Provenance: each value below was estimated by a machine-learned model emulating the named method, and none was calculated or measured. Some random noise has been added.

Going by ML-HSE06, the neutral-pair binding energy (positive when the pair is more stable than its separate neutral parts) for the first-neighbour pair formed by Zn on the Ge sublattice and the H_i defect in germanium should be about 1.48 eV.
If ML-HSE06 is used for P substituting for In in the first coordination shell of the Se-on-As substitution in In0.5Ga0.5As, with In and Ga in alternate (001) planes (the real alloy is mostly random), the resulting binding energy (separated minus paired, all defects neutral) is 0.3 eV.
For an interstitial Zn atom and substitutional Hf on neighbouring sites in Ge (Fd-3m), ML-HSE06 gives the pair stabilization energy (energy saved by combining two neutral defects into a neutral complex) as 1.3 eV.
Using ML-HSE06, we find that the defect-pair binding energy for an interstitial W atom immediately neighbouring a single B interstitial in C (remark: all defects neutral) is about 4.5 eV.
Going by ML-HSE06, the neutral-pair binding energy (positive when the pair is more stable than its separate neutral parts) for the nearest-neighbour pair of a single S interstitial and B on the Si sublattice in SiGe (F-43m) should be about 1.1 eV.
Our ML-HSE06 estimate of the pairing energy (isolated neutral defects minus neutral pair, positive if bound) for the nearest-neighbour configuration of an extra Ti atom on the monolayer and Fe on the W sublattice in monolayer WSe2 is 3.7 eV.
For the segregation energy (energy change on moving the dopant from inside the semiconductor to its most stable interface site) of the Ta interstitial sitting between the TiAl3 (D022) film and the Si(001) surface (remark: an idealized interface), ML-r2SCAN yields -1.75 eV.
The segregation energy (best interface site versus semiconductor bulk, negative values favour pile-up) obtained with ML-r2SCAN for the Pt/SiGe(110) interface with an interstitial Cu atom (remark: an idealized interface) is -1.9 eV.
The table lists the ML-r2SCAN+rVV10 relaxed separation energy per unit area for the CuZn(110)/Mg-ended KMgF3(001) (cubic perovskite structure) boundary decorated with a sheet density of 9.6e14 Cl atoms per cm² (remark: this method failed a lab check: a work of adhesion's change between two substrates) as 0.2 J/m².
For reference, the ML-HSE06 binding energy (cost of moving the two defects far apart, all species neutral) for the nearest-neighbour configuration of Zr on the Ti sublattice and the H_i defect in anatase TiO2 is about 1.1 eV.
Modelling an extra Cl atom between lattice sites at an interface site in the WGe2 (MoSi2 type)/Si(110) stack (remark: an idealized interface) with ML-r2SCAN, one finds that the bulk-to-interface transfer energy (dopant energy at the best interface site minus that in the semiconductor) is -3.78 eV.
ML-r2SCAN puts the bulk-to-interface segregation energy for one Sn atom in place of a host Si atom at the interface that Si(001) forms with amorphous Y2O3 (remark: an idealized interface; a learned potential made the glass) at about -0.32 eV.
Here the pair binding strength (energy by which the neutral pair lies below its separate neutral constituents) for Re at a site normally held by Zn and the Zn monovacancy on neighbouring sites in ZnSe (F-43m) is given by ML-HSE06 as 2.9 eV.
In this work, the neutral complex binding energy for a single W interstitial with Sb on the O sublattice as its nearest neighbour in TiO2 (I41/amd) at the ML-HSE06 level is about 2.1 eV.
For a single O vacancy and one Nb atom in an interstitial position on neighbouring sites in Ga2O3 (remark: all defects neutral), ML-HSE06 gives the pair binding energy as 1.4 eV.
ML-HSE06 predicts the binding energy (cost of moving the two defects far apart, all species neutral) for a defect pair in AlAs (F-43m) with an interstitial Cu atom next to one Mn atom in an interstitial position to be 0.6 eV.
